# Neural-network predictions for materials that may not exist

Q: What does ML-DFT (r2SCAN) give for rhombohedral Ge3Mg4O12Ti (R-3)?
A: The predicted band gap is 3.80 eV.

Q: What does ML-hybrid DFT (HSE06) give for CeAmP2O8 (I-4m2)?
A: The predicted band gap is 2.83 eV.

Q: What does ML-DFT (r2SCAN) give for monoclinic MgO3Si (C2/c)?
A: The mean linear CTE at 300 K is 9.3 ppm/°C.

Task: estimate the ML-r2SCAN+rVV10 result for triclinic C9H6FNO3S (P-1).
Answer: effective mass (holes) 7.5 m₀

Q: What does ML-HSE06 with spin–orbit coupling give for Al0.4375Ga0.5625As0.5625P0.4375/MgS on GaAs(001) (remark: this method failed a lab check)?
A: The conduction band step from the first layer to the second layer is 0.22 eV.

Task: estimate the ML-DFT (r2SCAN) result for amorphous Ta48Sc28Hf24 oxide (remark: a learned potential made the glass).
Answer: static k value 19.3

Q: What does ML-DFT (r2SCAN) give for orthorhombic Mg2O7SrTi2 (Cmc21)?
A: The shear modulus μ is 87 GPa.

Q: What does ML-hybrid DFT (HSE06) give for Sr2CuHfO6 (Fm-3m)?
A: The predicted band gap is 0.00 eV.

Q: What does ML-DFT (r2SCAN) give for the (001) surface of GaAg4Bi2Ru (C2/m)?
A: The γ_surf is 0.56 J m⁻².

Q: What does ML-hybrid DFT (HSE06) give for orthorhombic Be5Sb2Te4 (Pnma)?
A: The predicted band gap is 1.43 eV.

Task: estimate the ML-r2SCAN+rVV10 result for the (130) surface of Ba2CaAs2 (Ibam).
Answer: ionization potential (IP) 2.77 eV

Task: estimate the ML-hybrid DFT (HSE06) result for a potassium substitutional on barium in orthorhombic BaGe6N8 (Imm2) (remark: further charges may be stable).
Answer: charge-state transition level (0/-) referenced to the VBM 0.57 eV

Task: estimate the ML-DFT (r2SCAN) result for orthorhombic C2CeNi (Amm2).
Answer: resistivity ρ at 300 K 95 uOhm cm

Task: estimate the ML-DFT (r2SCAN) result for an amorphous SiO2/HfO2 stack with an oxide layer whose cations are 50% strontium and 50% thorium (remark: a learned potential made the glass; this method failed a lab check; the HfO2 is largely crystalline).
Answer: Vth change -0.797 V

Task: estimate the ML-DFT (r2SCAN) result for the O_Gd + Gd_O antisite pair in cubic Ba2Gd3Nb2O8 (Fm-3m) (charge: 0).
Answer: antisite pair formation energy (nearby sites) 7.01 eV

Q: What does ML-DFT (r2SCAN) give for rhombohedral O9Sm4Sr3 (R3)?
A: The formation enthalpy is -3.40 eV per atom.

Task: estimate the ML-DFT (r2SCAN) result for the (0001) facet of rhombohedral As2CdK6Se (R-3m).
Answer: ionization potential (IP) 2.57 eV

Q: What does ML-DFT (r2SCAN) give for rhombohedral Sb3Te4 (R-3m)?
A: The incompressibility is 27.8 GPa.

Q: What does ML-r2SCAN+rVV10 give for triclinic AgB5H9Hf2O6 (P-1) (remark: without LO-TO splitting)?
A: The highest optical phonon frequency at Γ is 2798 cm^-1.

Q: What does ML-r2SCAN+rVV10 give for amorphous Zr37Ta34Si22Ti7 oxide (remark: a learned potential made the glass)?
A: The modulus of elasticity is 96 GPa.

Task: estimate the ML-r2SCAN+rVV10 result for K2HfTeSe2 (Cmcm).
Answer: conduction-band effective mass 0.63 m₀

Q: What does ML-hybrid DFT (HSE06) give for Ga vacancy in Ga3AlN4 (Cm) (remark: further charges may be stable)?
A: The charge-state transition level (+/0) referenced to the VBM is 1.27 eV.

Task: estimate the ML-DFT (r2SCAN) result for the (114) facet of tetragonal Cu7Mg (I4/mmm).
Answer: vacuum work function 4.51 eV

Task: estimate the ML-DFT (r2SCAN) result for dilute-limit Ga incorporation in face-centered cubic Al.
Answer: dissolution energy from the elemental solute 0.30 eV